Estimates for ideal, clean interfaces

compound, method, remark, result
Hf(0001) on LaScO3(010) (orthorhombic perovskite structure), estimated r2SCAN+rVV10, this method failed a lab check: a work of adhesion's change between two substrates, ideal work of separation (W_sep) 2.11 J/m^2
Fm-3m HfC(100) on Pmn21 Ag3AsS4(010), estimated r2SCAN+rVV10, this method failed a lab check: work of separation, separation work 1.27 J/m^2
I4/mcm Hf2Si(101) on Cmcm NbB(010), estimated r2SCAN+rVV10, -, separation work 4.4 J/m^2
Cmcm TiSi2(001) on Pmmn Cu3Sn(021), estimated r2SCAN+rVV10, -, separation work 2.29 J/m^2
TiAlN2 (001) (P4/mmm) [rock salt (100)]/ThNiSn (110) (F-43m) interface, estimated r2SCAN+rVV10, this method failed a lab check: work of separation, separation work 1.8 J/m^2
CrB4 (101) (Pnnm)/NaTmS2 (10-14) (R-3m) interface, estimated r2SCAN+rVV10, this method failed a lab check: work of separation, separation work 1.25 J/m^2
Fm-3m La(100) on I4/mmm NbGa3(001), estimated r2SCAN+rVV10, -, separation work 2.77 J/m^2
NbGa3 (101) (I4/mmm)/ScS (100) (Fm-3m) interface, estimated r2SCAN+rVV10, -, separation work 1.39 J/m^2
ZrMo2 (111) (Fd-3m)/TiH2 (101) (I4/mmm) interface, estimated r2SCAN+rVV10, -, separation work 4.11 J/m^2
Cu (111) (Fm-3m)/K2PdCl6 (111) (Fm-3m) interface, estimated r2SCAN+rVV10, this method failed a lab check: work of separation, separation work 1.27 J/m^2
YB12 (100) (Fm-3m)/YB2 (11-20) (P6/mmm) interface, estimated r2SCAN+rVV10, -, separation work 3.59 J/m^2
Fd-3m PrPt2(100) on P4/nmm LaOF(001), estimated r2SCAN+rVV10, this method failed a lab check: work of separation, separation work 1.29 J/m^2
In (101) (I4/mmm)/ScCl3 (0001) (R-3) interface, estimated r2SCAN+rVV10, this method failed a lab check: work of separation, separation work 0.25 J/m^2
SiO2 (01-11) (P3221)/BeO (11-20) (P63mc) interface, estimated r2SCAN+rVV10, -, separation work 1.45 J/m^2
Ca (100) (Fm-3m)/PdSi (101) (Pnma) interface, estimated r2SCAN+rVV10, -, separation work 2.11 J/m^2
Rh2P (110) (Fm-3m)/ZrGe (110) (Pnma) interface, estimated r2SCAN+rVV10, -, separation work 3.16 J/m^2
Fe3Al2Si4 (021) (Cmcm)/HfRu (100) (Pm-3m) interface, estimated r2SCAN+rVV10, -, separation work 4.46 J/m^2
Imm2 Cu2GeTe3(010) on P63/mmc NiSb(10-11), estimated r2SCAN+rVV10, -, separation work 1.21 J/m^2
Sn (100) (I41/amd)/Ru (10-11) (P63/mmc) interface, estimated r2SCAN+rVV10, -, separation work 3.38 J/m^2
LaZn (110) (Pm-3m)/Ti2AlN (0001) (P63/mmc) interface, estimated r2SCAN+rVV10, -, separation work 2.94 J/m^2
W (100) (Im-3m)/Bi4Se3 (0001) (R-3m) interface, estimated r2SCAN+rVV10, -, separation work 2.58 J/m^2
Ta2Se (001) (P4/nmm)/TaON (111) (P21/c) interface, estimated r2SCAN+rVV10, this method failed a lab check: work of separation, separation work 0.44 J/m^2
K (110)/Mg-terminated KMgF3 (001) interface, estimated r2SCAN+rVV10, this method failed a lab check: a work of adhesion's change between two substrates, ideal work of separation (W_sep) 0.32 J/m^2
CoGa3 (001) (P42/mnm)/LaGa2 (10-12) (P6/mmm) interface, estimated r2SCAN+rVV10, -, separation work 2.5 J/m^2
Ti5Se4 (100) (I4/m)/Ca2V2O7 (001) (P-1) interface, estimated r2SCAN+rVV10, this method failed a lab check: work of separation, separation work 0.88 J/m^2
SrY2O4 (001) (Pnma)/Sr4As2O (001) (I4/mmm) interface, estimated r2SCAN+rVV10, -, separation work 0.85 J/m^2
P63/mmc Cr2AlC(0001) on Cmcm BaPd(010), estimated r2SCAN+rVV10, -, separation work 1.54 J/m^2
Co2AlSi2 (11-20) (P-3m1)/RbLaSe2 (10-14) (R-3m) interface, estimated r2SCAN+rVV10, this method failed a lab check: work of separation, separation work 0.82 J/m^2
Pnma Ru2Si(010) on Pm-3m Sr3SnO(110), estimated r2SCAN+rVV10, -, separation work 1.39 J/m^2
Rh2P (100) (Fm-3m)/Rb2HgO2 (101) (I4/mmm) interface, estimated r2SCAN+rVV10, this method failed a lab check: work of separation, separation work 1 J/m^2
Mg2Si (110) (Fm-3m)/SiC (100) (F-43m) interface, estimated r2SCAN+rVV10, -, separation work 3.28 J/m^2
YMg (100) (Pm-3m)/ZrRu (100) (Pm-3m) interface, estimated r2SCAN+rVV10, -, separation work 4.23 J/m^2